Surrogate-model predictions

Compound, Symmetry, System, Theory, Result
ceria (CeO2), Fm-3m, Ca on Ce's site next to Mg on Ce's site, ML-estimated HSE, binding energy (positive if they attract) (Ca_Ce(-2) + Mg_Ce(0) → Ca_Ce–Mg_Ce(-2)) 0.8 eV
bixbyite In2O3, Ia-3, P on O's site next to Ti on In's site, ML-predicted HSE, binding energy (positive if they attract) (P_O(+5) + Ti_In(+1) → P_O–Ti_In(+6)) -0.78 eV
HfZrO4, Pc, "P on Hf's site next to W on Zr's site, an ordered alloy", surrogate HSE, binding energy (positive if they attract) (P_Hf(-3) + W_Zr(-2) → P_Hf–W_Zr(-5)) 0.04 eV
BN, F-43m, Al on B's site next to As on B's site, ML-estimated HSE, binding energy (positive if they attract) (Al_B(0) + As_B(+2) → Al_B–As_B(+2)) -0.06 eV
ferroelectric orthorhombic HfO₂, -, (P_O–W_Hf) defect complex, estimated HSE, binding energy (positive if they attract) (between neutral defects) 2.26 eV
4H-SiC, No. 186, (F_C–Cᵢ) defect complex, surrogate HSE, binding energy (positive if they attract) (Fermi level at mid-gap) 4.32 eV
rutile GeO₂, No. 136, (Cl_O–V_O) defect complex, surrogate HSE, binding energy (positive if they attract) (between neutral defects) 0.58 eV
β-Ga₂O₃, -, (Ge_Ga–Zn_Ga) defect complex, ML-predicted HSE, binding energy (positive if they attract) (Fermi level at mid-gap) 0.52 eV